Neural-network predictions for known or invented materials.

With ML-r2SCAN+rVV10 with HSE06 band edges, we obtain for rhombohedral KTbS₂(0001) deposited on SnSe(010) (Cmcm) (remark: 4f levels left out) a valence-band edge of KTbS₂ above that of SnSe of 0.2 eV.
With ML-r2SCAN meta-GGA, we obtain for Fr₂Cd₂O₃ (P2₁/c) an average electron effective mass of 0.22 m₀.
With ML-r2SCAN+rVV10, we obtain for single-layer GeS supported on Pt(100) a rigid work of separation of 3.1 J m⁻².
Calculations on Ti2Pd on AlGaN2(0001) with ML-r2SCAN with HSE06 band edges (remark: this method failed a lab check) yield an n-type barrier height of 0.9 eV.
With ML-r2SCAN meta-GGA, we obtain for Ni3Si on BP(001) a γ_int of 1.3 J m⁻².
With ML-r2SCAN meta-GGA, we obtain for a (001)-oriented surface of Mg₆Zn₂₁P₃₄ (I4₁/amd) an ionisation energy of 4.7 eV.
With ML-HSE06 hybrid DFT, we obtain for LiAlS₂O₈ (P1̄) an electronic dielectric constant of 2.5.
With ML-r2SCAN+rVV10, we obtain for CsTlCdS₃ (Cc) (temperature: 300) a direction-averaged phonon thermal conductivity of the isotopically pure crystal at 300 K from the Boltzmann transport equation with r2SCAN of 0.5 W/(m K).
Calculations on a (011)-oriented surface of Be₂P₂O₇ (P1̄) with ML-r2SCAN+rVV10 yield an ionisation energy of 8.5 eV.
Calculations on a (132)-oriented surface of Al₂Ge₂S₇ (Cmme) with ML-r2SCAN+rVV10 yield a γ_surf of 0.4 J m⁻².
Calculations on BaNa₂Zn₃CdSi₂S₁₀ (Cc) with ML-r2SCAN meta-GGA yield a predicted band-gap energy of 3.2 eV.
Calculations on Cs3LiAg2P2 (Pm) with ML-r2SCAN+rVV10 yield an average electron effective mass of 0.4 m₀.